To the reader: each result here is what a machine-learned model estimates the named functional would give, not a calculation or measurement. Some random noise has been added.

Modelling a single vanadium interstitial in the interfacial region of Yb/Ge (111) (remark: an idealized interface) with ML-predicted r²SCAN, one finds that the segregation energy (negative when the best interface site is more stable than a site inside the semiconductor) is -3.0 eV.
What does ML-predicted HSE06 give for the complex binding energy (neutral pair from neutral constituents, positive if bound) of a complex of a Ta interstitial and a Ti interstitial (Ta(i)–Ti(i)) in monoclinic zirconium(IV) oxide (P2_1/c)? -0.5 eV.
Next is an interstitial B atom held at the vacancy-centred Ge4V cluster in Si-I (remark: all defects neutral), where ML-predicted HSE06 puts the binding energy of the added interstitial at about 6.7 eV.
What does ML-predicted HSE06 give for the attachment energy (one extra neutral interstitial joining a neutral cluster, positive if bound) of an extra Co atom between lattice sites held at a single Te3V defect in Si? about 1.6 eV.
When Zr<sub>5</sub>Ge<sub>3</sub> (Mn5Si3 type) on SiGe (001) with an interstitial vanadium atom at the interface (remark: an idealized interface) is treated with ML-predicted r²SCAN, the interface segregation energy is about -2.0 eV.
Method: ML-predicted HSE06; property: pairing energy (positive if bound) for neutral defects; structure: a defect pair of C at a substitutional site and a Pd interstitial defect in germanium; value: 0.18 eV.
Within ML-predicted r²SCAN, the work of separation for Sn (100) deposited over 11.6 atoms/nm² of Si on PdCoO<sub>2</sub> (01-12) (remark: not checked against measurements) comes to about 1.0 J m⁻².
This section concerns a Ti interstitial defect next to a Nb atom occupying a Ga lattice site in CuAu-type In0.5Ga0.5As (ordered alloy), whose binding energy (positive if they attract) (between neutral defects) in ML-predicted HSE06 is 1.25 eV.
The ML-predicted HSE06 data give the Eb for neutral defects (energy cost of separating the pair) for a vacancy of Ge next to Pt on Ge's site in rutile GeO2 (P42/mnm) as 0.9 eV.
